Learned estimates of DFT results for real and hypothetical materials:

ML-r2SCAN run on Y-Mg-Cu compound Y2MgCu [Pmm2] finished: product of resistivity and electron mean free path along the most favourable axis = 15.0 ×10⁻¹⁶ Ω m²
ML-r2SCAN run on Sr2InSi2Ge2Ir3 [P3m1] finished: product of resistivity and electron mean free path along the most favourable axis = 12.3 ×10⁻¹⁶ Ω m²
ML-r2SCAN run on Zr2AlSn [P21/m] finished: product of resistivity and electron mean free path along the most favourable axis = 11.9 ×10⁻¹⁶ Ω m²
ML-r2SCAN run on La2CuAu6C (lanthanum copper gold carbide) [R-3m] finished: product of resistivity and electron mean free path along the most favourable axis = 15.6 ×10⁻¹⁶ Ω m²